## BaHgP2O7 (P-1), (010) surface, from the bulk band edges
ML-HSE06 results
ionization potential: 7.74 eV